Estimates, from a fitted model

Columns: ML-estimated band gap [eV]; ML-estimated enthalpy of formation [eV per atom]; ML-estimated atomic volume [Å³]; ML-estimated Debye temperature [K]
H4Mn4P19, 1.1, -0.21, 15.17, 470
Cd(NbO3)2, 3.7, -2.6, 12.17, 420
CsBaS3, 2.7, -1.5, 32.3, 170
Lu0.8Ho0.2VO4, 3.7, -3.1, 12.98, 410
YPdBi0.85Sb0.15, 0.09, -1.1, 24.0, 240
LiB2.6Si0.4, 1.8, -0.28, 9.27, 1000
GdErW2O9, 4.2, -3.0, 13.08, 350
PrAlF6, 10.2, -4.1, 13.74, 400
cubic Rb2PtIBr5 (Fm-3m), 1.6, -1.1, 33.5, 120
PtBr4, 1.3, -0.36, 28.3, 130
monoclinic Co2MoSeS7 (P2_1), 1.2, -0.50, 19.42, 300
Si5H3N4Te0.01S0.99Cl3, 4.7, -0.9, 17.19, 300
As2SeS2, 2.0, -0.18, 24.3, 200
Sr2Ca2As2O, 1.6, -1.9, 24.6, 310
Li2In2SnSe6, 2.1, -0.8, 26.5, 200
Zn2Se3O8, 4.4, -1.2, 13.90, 280
monoclinic MoHgTe2 (P2_1/c), 0.60, -0.23, 26.2, 150
NbGeO4, 3.0, -2.4, 10.90, 570
MnP0.6Ag0.4S3, 2.6, -0.64, 20.7, 270
cubic Cs2RbBiCl6 (Fm-3m), 3.3, -1.8, 36.2, 140
CsSn1.9Te0.1Br5, 3.0, -1.2, 34.8, 120
NdBiSbBrO4, 2.1, -2.1, 17.55, 280
AgIn(TiSe3)2, 0.58, -0.9, 23.0, 200
HfS1.73Se0.27, 1.6, -1.7, 22.8, 230